# Estimates from a network trained on simulations for known or invented materials (not calculations)

crystal	space group	case	method	remark	result
Fm-3m NaBr(110) on P-3m1 SrMg2As2(0001)	-	-	ML-r²SCAN+rVV10 with HSE06 band edges	-	valence band offset ΔE$_v$ (positive if lower in the substrate) -3.2 eV
tetragonal PdNiCoMn$_3$	#81	-	ML-DFT-r2SCAN	-	compression modulus 145 GPa
R-3 ZnTiO3(0001) on Pnma SrCaGe(001)	-	-	ML-r²SCAN+rVV10	this method failed a lab check	work of separation 1.9 J m⁻²
rhombohedral HgZrSc$_2$O$_6$	#148	-	ML-DFT-HSE06	-	predicted band-gap energy 3.9 eV
ThTi4Bi4	I4/m	(310) surface	ML-DFT-PBEsol	-	work function 3.9 eV
cubic Sc$_3$NCl$_3$	#214	-	ML-DFT-r2SCAN	-	compression modulus 65 GPa
hexagonal LaHS	#187	nitrogen dopant on a sulfur site	ML-r²SCAN+rVV10 with HSE06 band edges	further charges may be stable	acceptor ionization energy (-/0) 1.1 eV
amorphous Sn72La28 oxide	-	-	ML-r²SCAN+rVV10	a learned potential made the glass	Young's modulus 107 GPa
Li2Mg2Al2V3O9	P-1	-	ML-r²SCAN+U	-	effective mass (holes) 8 m₀
trigonal Ba$_3$Te$_2$Se	#164	-	ML-r²SCAN+rVV10	-	CBM effective mass 0.4 m₀
hexagonal GaN(11-20)/orthorhombic SrZrO$_3$(001) heterostructure	-	-	ML-r²SCAN+rVV10 with HSE06 band edges	-	valence band offset ΔE$_v$ (positive if lower in the substrate) 1.8 eV
Nd2CaSnO6	P21/c	-	ML-r²SCAN+rVV10	-	formation enthalpy -3.2 eV atom⁻¹